Learned estimates of DFT results for possibly hypothetical materials (not calculations):

ML-r2SCAN run on Cr3V on top of a-HfSiO4 (remark: a learned potential made the glass; this method failed a lab check) finished: effective workfunction Φ_eff = 4.2 eV
ML-r2SCAN+rVV10 run on amorphous Sn46Hf35Si19 oxide (remark: a learned potential made the glass) finished: Young's modulus E = 117 GPa
ML-r2SCAN run on Zn9Ag (Pmmm), (111) surface finished: vacuum work function = 4.3 eV
ML-r2SCAN+rVV10 run on SO (P1) finished: predicted VBM–CBM gap = 1.6 eV
ML-r2SCAN run on KSrZrSbO6 (F-43m), (110) surface finished: E_vac − E_VBM = 6.3 eV
ML-r2SCAN run on Ca3Pd2Sc4 (C2/m) finished: shear modulus = 19 GPa
ML-r2SCAN run on Sc2Al2GeO8 (C2/m), (20-1) surface finished: E_vac − E_VBM = 8.0 eV
ML-r2SCAN+rVV10 run on a-ZnO-MgO (molar ratio 93:7) (remark: a learned potential made the glass) finished: density = 5.3 g/cm^3